Machine-learning estimates, not calculations

estimated r2SCAN+rVV10 run on orthorhombic V₂MoO₈(010) grown on α-GaGeTe(0001) finished: work of separation = 0.33 J/m²
estimated r2SCAN+rVV10 run on L12 VRh₃(110) grown on cubic YPt₃(100) finished: work of separation = 4.99 J/m²
estimated r2SCAN+rVV10 run on cubic Mo₃Si(100) grown on MAX-phase Zr₂InN(0001) finished: work of separation = 4.16 J/m²
estimated r2SCAN+rVV10 run on hexagonal ZrNi₃(0001) grown on rhombohedral Fe₂O₃(0001) (remark: this method failed a lab check: work of separation) finished: work of separation = 3.74 J/m²
estimated r2SCAN+rVV10 run on tetragonal Sn(101) grown on cubic GaN(110) (remark: this method failed a lab check: work of separation) finished: work of separation = 1.3 J/m²
estimated r2SCAN+rVV10 run on bcc W(100) grown on perovskite CaSnO₃(001) (remark: this method failed a lab check: work of separation) finished: work of separation = 3.73 J/m²
estimated r2SCAN+rVV10 run on rhombohedral AgInO₂(112̄0) grown on cubic PbTiO₃(110) finished: work of separation = 1.26 J/m²
estimated r2SCAN+rVV10 run on rhombohedral Bi(011̄2) grown on cubic Li₃Sb(110) (remark: this method failed a lab check: work of separation) finished: work of separation = 0.65 J/m²